ML estimates for possibly hypothetical materials:

ML-r2SCAN+rVV10 run on NaBaMg2Cl7 in Imma finished: m_h* = 3.0 m₀
ML-r2SCAN run on SnMg in contact with a-Al₂O₃ (remark: a learned potential made the glass; this method failed a lab check) finished: effective work function = 3.5 eV
ML-r2SCAN+U run on Ni₄In₂PtSbS₁₂ in R3, no. 146 finished: shear modulus μ = 39 GPa
ML-r2SCAN+rVV10 with HSE06 band edges run on InP(111)A with a monoclinic BiVO₄(010) overlayer, fit 2 finished: E_v(BiVO₄) - E_v(InP) = -2.1 eV